Estimated by a model fitted to DFT

MAX-phase Zr₂InN (10-10) deposited on cubic La (111) was studied in ML-r²SCAN+rVV10, where its work of separation equals 1.69 J/m2.